Surrogate-model predictions

estimated r2SCAN+rVV10 gives trigonal La2O3(0001) deposited on BaMg2As2(0001) a work of separation per unit area of 1.02 J m-2.